Surrogate-model predictions

With ML-estimated r2SCAN+rVV10, we obtain for the LiPb(10-11)/Mg2PN3(100) interface (remark: this method failed a lab check: work of separation) an interface separation energy of 1.5 J/m².
Calculations on the ZrW2(110)/Cu(100) interface with ML-estimated r2SCAN+rVV10 yield an interface separation energy of 4.2 J/m².
With ML-estimated r2SCAN+rVV10, we obtain for the SmRh(110)/RuSb2(010) interface (remark: this method failed a lab check: work of separation) an interface separation energy of 2.1 J/m².
Calculations on Pm-3m LaPb3(100) on Pm-3m LaCd(100) with ML-estimated r2SCAN+rVV10 yield an interface separation energy of 1.9 J/m².
With ML-estimated r2SCAN+rVV10, we obtain for the CrB4(001)/CoSn(20-21) interface an interface separation energy of 3.2 J/m².
Calculations on the Mg-terminated cubic perovskite-structured KMgF3(001)–Ga(010) interface with ML-estimated r2SCAN+rVV10 (remark: this method failed a lab check: a work of adhesion's change between two substrates) yield a work of interfacial separation per unit area of 0.3 J/m².
With ML-estimated r2SCAN+rVV10, we obtain for the Ti6Ge5(010)/Po(100) interface an interface separation energy of 1.7 J/m².
Calculations on the tetragonal YSi2(001)/TbZn(110) interface with ML-estimated r2SCAN+rVV10 yield an interface separation energy of 2.3 J/m².
Calculations on Pm-3m SrTl(110) on Pm-3m TaIr3(110) with ML-estimated r2SCAN+rVV10 yield an interface separation energy of 3.4 J/m².
Calculations on the TaN(10-10) (P-6m2)/CoSi2(110) interface with ML-estimated r2SCAN+rVV10 yield an interface separation energy of 2.6 J/m².
Calculations on Cmc21 MoP2(010) on Pm-3n V3Sb(100) with ML-estimated r2SCAN+rVV10 yield an interface separation energy of 3.1 J/m².
With ML-estimated r2SCAN+rVV10, we obtain for the hexagonal La(0001)/Rh(111) interface an interface separation energy of 4.3 J/m².
With ML-estimated r2SCAN+rVV10, we obtain for the ZnTiO3(0001)/AlSb(111)A interface an interface separation energy of 1.4 J/m².
With ML-estimated r2SCAN+rVV10, we obtain for the rhombohedral LaAlO3(01-12)/Bi2GeO5(100) interface an interface separation energy of 1.9 J/m².
Calculations on the Hf5Te4(110)/LaCuOSe(101) interface with ML-estimated r2SCAN+rVV10 (remark: this method failed a lab check: work of separation) yield an interface separation energy of 0.8 J/m².
Calculations on the Nb2GaC(0001)/β-Co(100) interface with ML-estimated r2SCAN+rVV10 yield an interface separation energy of 4.7 J/m².
Calculations on the ZrTe3(001)/CaZnF4(101) interface with ML-estimated r2SCAN+rVV10 (remark: this method failed a lab check: work of separation) yield an interface separation energy of 0.3 J/m².
Calculations on Pm-3m CoAl(110) on Pm-3m ScRh3(110) with ML-estimated r2SCAN+rVV10 yield an interface separation energy of 4.6 J/m².
Calculations on the ZrSi(010)/LuIr2(100) interface with ML-estimated r2SCAN+rVV10 yield an interface separation energy of 4.3 J/m².
With ML-estimated r2SCAN+rVV10, we obtain for the V3Sn(111)/NaYS2(0001) interface (remark: this method failed a lab check: work of separation) an interface separation energy of 1.1 J/m².
With ML-estimated r2SCAN+rVV10, we obtain for CuAu(101) on LaInO3(100) (orthorhombic perovskite structure) (remark: this method failed a lab check: a work of adhesion's change between two substrates) a work of interfacial separation per unit area of 1.2 J/m².
With ML-estimated r2SCAN+rVV10, we obtain for Im-3m Mo(100) on F-43m SiC(110) (remark: this method failed a lab check: work of separation) an interface separation energy of 4 J/m².
With ML-estimated r2SCAN+rVV10, we obtain for R3c Ag3AsSe3(11-20) on I4/mmm BaO2(110) an interface separation energy of 0.5 J/m².
Calculations on the Er(10-11)/HfRu(110) interface with ML-estimated r2SCAN+rVV10 yield an interface separation energy of 3.3 J/m².